Compound  Space group  Method  Remark  Result
1L-MoS₂ supported on niobium diselenide  -  ML-r²SCAN+rVV10 with HSE06 band edges  this method failed a lab check  n-type Schottky barrier height 1.4 eV
cubic InVCrGa  F-43m  ML-r²SCAN, quasi-harmonic to first order  -  r2SCAN-calculated average linear thermal expansivity at T = 300 K 17 ppm/K
tetragonal Hf₄VIr₃(001) slab  I4/mmm  ML-DFT (r2SCAN)  -  workfunction 3.8 eV
Y10Ga3As3  P-62m  ML-DFT (r2SCAN)  -  shear modulus 50 GPa
Fe3S5  C2/c  ML-r²SCANh  -  estimated VBM–CBM gap 0.5 eV
AgCd₂GaS₄(100) (Pmn2₁) with a tungsten mononitride (0001) (P-6m2) overlayer  -  ML-r²SCAN+rVV10 with HSE06 band edges  this method failed a lab check  n-type Schottky barrier height 0.3 eV
tetragonal ordered Mg₅In₀.₅Ga₀.₅Au₆  P4/mmm  ML-DFT (r2SCAN)  -  K0 93 GPa
AuMo gate electrode on hafnium oxide, with 4.5 O/nm² at the interface  -  ML-DFT (r2SCAN)  a learned potential made the glass; this method failed a lab check  eWF 5.0 eV